Values estimated by a neural network for materials that may not exist

* C11H15ClN2O3As (space group P-1): ML-r2SCAN+rVV10 distance to the next valence band 0.080 eV
* Ba1 Bi6 O20 P4 (space group P-1): ML-r²SCAN distance to the next valence band 0.008 eV
* Sr2GeTe4 (space group Ama2): ML-r2SCAN+rVV10 distance to the next valence band 0.027 eV
* Tb1 Te2 Tl1 (space group R-3m): ML-r2SCAN+rVV10 distance to the next valence band 1.072 eV
* Ag1 Nb1 S2 (space group P63/mmc): ML-r²SCAN distance to the next valence band 0.209 eV
* molybdenum tetrasulfide (MoS4) (space group C2/c): ML-r2SCAN+rVV10 distance to the next valence band 0.272 eV
* As2 Ga3 O12 Pd1 Rb1 (space group P3): ML-r²SCAN distance to the next valence band 0.015 eV
* F5 Pd1 Ti1 (space group P-1): ML-r²SCAN distance to the next valence band 0.344 eV
* Ba3SrAg4As2P2 (space group P-1): ML-r2SCAN+rVV10 distance to the next valence band 0.094 eV
* Be1 Mg2 P2 (space group C2/m): ML-r²SCAN distance to the next valence band 0.137 eV
* K12 S29 Te1 Ti12 (space group C2): ML-r²SCAN distance to the next valence band 0.007 eV
* Cu1 Mg1 Se3 Y1 (space group Cmcm): ML-r²SCAN distance to the next valence band 0.010 eV
* Ag1 Be1 Br3 (space group P-4m2): ML-r2SCAN+rVV10 distance to the next valence band 0.007 eV
* Pb3Te2O9 (space group R-3c): ML-r²SCAN distance to the next valence band 0.007 eV
* C3 N2 (space group C2/m): ML-r²SCAN distance to the next valence band 0.349 eV
* Ba4 Mg1 S5 (space group Immm): ML-r²SCAN distance to the next valence band 0.019 eV
* Sr2Ga6O11 (space group Pnnm): ML-r²SCAN distance to the next valence band 0.000 eV
* Ge4 O3 Se1 (space group Pm): ML-r2SCAN+rVV10 distance to the next valence band 0.581 eV
* Ag1 Cl4 H3 (space group P-1): ML-r²SCAN distance to the next valence band 0.044 eV
* Mg7 S14 Sr4 Zn3 (space group P1): ML-r²SCAN distance to the next valence band 0.056 eV
* Cu3 P7 Sn1 (space group P21/m): ML-r²SCAN distance to the next valence band 0.052 eV
* Cs2SiBr6 (space group Fm-3m): ML-r2SCAN+rVV10 distance to the next valence band 0.000 eV
* BaCdO2 (space group Pnma): ML-r2SCAN+rVV10 distance to the next valence band 0.002 eV
* K2 Rb2 S6 Ti1 Zr1 (space group C2/c): ML-r2SCAN+rVV10 distance to the next valence band 0.004 eV
* C14H10N2O4PtS4 (space group P-1): ML-r2SCAN+rVV10 distance to the next valence band 0.199 eV
* H1 Hf1 N1 (space group Pmmn): ML-r2SCAN+rVV10 distance to the next valence band 1.165 eV
* C17H16O3 (space group P21): ML-r2SCAN+rVV10 distance to the next valence band 0.001 eV
* K2ZrSi4O11 (space group C2/c): ML-r²SCAN distance to the next valence band 0.002 eV
* In2 O18 Se6 Sr3 (space group R-3c): ML-r²SCAN distance to the next valence band 0.000 eV
* TaCoTeO6 (space group Pmn21): ML-r²SCAN distance to the next valence band 0.004 eV
* Li3 O8 P2 Tm1 (space group P21/m): ML-r²SCAN distance to the next valence band 0.003 eV
* Be2ThB2O7 (space group Pmn21): ML-r2SCAN+rVV10 distance to the next valence band 0.004 eV